Estimates for ideal, clean interfaces

Zn(0001) on B2O3(01−11) (trigonal boria structure) by estimated r2SCAN+rVV10 (remark: this method failed a lab check: a work of adhesion's change between two substrates) → work of separation 0.3 J/m²
P63/mmc Hf2S(0001) on Pnma LaYO3(100) by estimated r2SCAN+rVV10 (remark: this method failed a lab check: work of separation) → work of separation 2.3 J/m²
bcc cesium (110) on a monoclinic SrBi2O4 (100) substrate by estimated r2SCAN+rVV10 (remark: this method failed a lab check: work of separation) → work of separation 0.3 J/m²
β-W (110) on a ferroelectric orthorhombic hafnium oxide (110) substrate by estimated r2SCAN+rVV10 (remark: this method failed a lab check: work of separation) → work of separation 3 J/m²
I-42d MgSiAs2(101) on Pm-3m CsCl(110) by estimated r2SCAN+rVV10 → work of separation 0.5 J/m²
triclinic Fe3Al2Si3 (001) on a tetragonal lanthanum oxytelluride (101) substrate by estimated r2SCAN+rVV10 → work of separation 1.4 J/m²
I-43m Pd16S7(110) on Fm-3m Mg2Ge(110) by estimated r2SCAN+rVV10 (remark: this method failed a lab check: work of separation) → work of separation 2.6 J/m²
Fm-3m ZrC(100) on R32 Ni3Se2(10-11) by estimated r2SCAN+rVV10 → work of separation 1.6 J/m²
AlB2-type yttrium disilicide (10-10) on a cubic iridium (100) substrate by estimated r2SCAN+rVV10 → work of separation 5 J/m²
Fm-3m Pd(111) on R-3m LiCoO2(10-14) by estimated r2SCAN+rVV10 (remark: this method failed a lab check: work of separation) → work of separation 1.7 J/m²
hexagonal magnesium (10-11) on an orthorhombic strontium metavanadate (001) substrate by estimated r2SCAN+rVV10 (remark: this method failed a lab check: work of separation) → work of separation 1.6 J/m²
orthorhombic Zr3AlN (001) on a rhombohedral aluminum carbide (0001) substrate by estimated r2SCAN+rVV10 (remark: this method failed a lab check: work of separation) → work of separation 2.1 J/m²
rhombohedral chromium tribromide (0001) on an ε-GaSe (0001) substrate by estimated r2SCAN+rVV10 → work of separation 0.3 J/m²
P63/mmc Ti(0001) on P2/c ScTaO4(110) by estimated r2SCAN+rVV10 (remark: this method failed a lab check: work of separation) → work of separation 2.4 J/m²
Pt3Sn(111) on LiAlO2(100) (γ-LiAlO2 structure) by estimated r2SCAN+rVV10 (remark: this method failed a lab check: a work of adhesion's change between two substrates) → work of separation 0.7 J/m²
cubic strontium fluoride (111) on a rhombohedral Bi2Te2S (0001) substrate by estimated r2SCAN+rVV10 → work of separation 0.3 J/m²